Approximate values from a learned model for known or invented materials (not first-principles results):

[ML-r2SCAN+rVV10] SnCu₂Te₄ in bilayer form (remark: this method failed a lab check): interlayer separation energy = 0.392 J/m2
[ML-r2SCAN+rVV10] YTe₂Se in bilayer form (remark: this method failed a lab check): interlayer separation energy = 0.387 J/m2
[ML-r2SCAN+rVV10] bilayer CoTe2 (remark: this method failed a lab check): interlayer separation energy = 0.786 J/m2
[ML-r2SCAN+rVV10] TiTaS₄ in bilayer form (remark: this method failed a lab check): interlayer separation energy = 0.339 J/m2
[ML-r2SCAN+rVV10] Al₂Te₂O₉ in bilayer form (remark: this method failed a lab check): interlayer separation energy = 0.443 J/m2
[ML-r2SCAN+rVV10] NbTe₃ in bilayer form (remark: this method failed a lab check): interlayer separation energy = 0.409 J/m2
[ML-r2SCAN+rVV10] Mn₂VTe₂ in bilayer form (remark: this method failed a lab check): interlayer separation energy = 0.347 J/m2
[ML-r2SCAN+rVV10] AgNH₃I in bilayer form (remark: this method failed a lab check): interlayer separation energy = 0.303 J/m2
[ML-r2SCAN+rVV10] Nb₂AgS₄ in bilayer form (remark: this method failed a lab check): interlayer separation energy = 0.406 J/m2
[ML-r2SCAN+rVV10] Ti₃IrSe₈ in bilayer form (remark: this method failed a lab check): interlayer separation energy = 0.353 J/m2
[ML-r2SCAN+rVV10] bilayer PdTe (remark: this method failed a lab check): interlayer separation energy = 0.761 J/m2
[ML-r2SCAN+rVV10] SnSi in bilayer form (remark: this method failed a lab check): interlayer separation energy = 0.333 J/m2
[ML-r2SCAN+rVV10] TaVS₄ in bilayer form (remark: this method failed a lab check): interlayer separation energy = 0.334 J/m2
[ML-r2SCAN+rVV10] bilayer PdPb2O2Se2 (remark: this method failed a lab check): interlayer separation energy = 0.426 J/m2
[ML-r2SCAN+rVV10] two-layer oxygen (remark: this method failed a lab check): interlayer separation energy = 0.371 J/m2
[ML-r2SCAN+rVV10] bilayer CuSi2S2O6F6 (remark: this method failed a lab check): interlayer separation energy = 0.211 J/m2